Machine-learning estimates, not calculations

{"formula": "monoclinic HfO2", "case": "Al on Hf's site next to interstitial Fe", "xc": "estimated HSE06", "energy gain upon Al_Hf(-1) + Fe_i(+3) → Al_Hf–Fe_i(+2) [eV]": 1.91}